Predictions of a model fitted to DFT.

Q: What does ML-r2SCAN+U give for CdNb2O6 (space group C2/m)?
A: The hole mass is 1.9 m_e.

Q: What does ML-r2SCAN+rVV10 give for Au(001)/Mg-terminated KMgF3(001) (remark: this method failed a lab check)?
A: The work of separation is 0.5 J/m².

Q: What does ML-r2SCAN+rVV10 give for CuAu(101)/zinc blende-structured BN(110) (remark: this method failed a lab check)?
A: The work of separation is 0.9 J/m².

Q: What does ML-r2SCAN give for CuI(20-23) surface (space group P63mc)?
A: The ionization potential is 5.0 eV.